MgMnAs4Se8 [F-43m] was studied in ML-r2SCAN and HSE06, where its double refraction equals 0.035. monoclinic C₂CoWO₆ [C2/m, monoclinic] was studied in ML-r2SCAN+U and HSE06, where its double refraction equals 0.294. orthorhombic NiAl₂O₅ [Pnnm, orthorhombic] was studied in ML-r2SCAN+U and PBEsol+U, where its double refraction equals 0.535. monoclinic In(TeO₃)Cl [P2₁/c, monoclinic] was studied in ML-r2SCAN and r2SCAN+rVV10, where its double refraction equals 0.191. triclinic Mn₄CoS₃O₁₄ [P1, triclinic] was studied in ML-DFT-HSE06, where its double refraction equals 0.032. Within ML-r2SCAN, of the electrons alone, at long wavelengths, rhombohedral YIn(BO₃)₂ [R3̄, rhombohedral] is found to have a double refraction of 0.088. rhombohedral Ca₃Ta₂O₈ [R3̄m, rhombohedral] was studied in ML-DFT-HSE06, where its double refraction equals 0.024. Within ML-DFT-HSE06, tetragonal Ba₂CaSn₂O₇ [I4/mmm, tetragonal] is found to have a double refraction of 0.014. Within ML-r2SCAN+U and HSE06, cubic Ba₂TaMoO₆ [Fm3̄m, cubic] is found to have a double refraction of 0.004. hexagonal Hg₃SbSe₄I [P6₃mc, hexagonal] was studied in ML-DFT-HSE06, where its double refraction equals 0.387. Within ML-r2SCAN and r2SCAN+rVV10, tetragonal Rb₃PaS₈ [I4̄2m, tetragonal] is found to have a double refraction of 0.269. Within ML-r2SCANh, of the electrons alone, at long wavelengths, triclinic Zn₂ScAlS₅ [P1, triclinic] is found to have a double refraction of 0.069.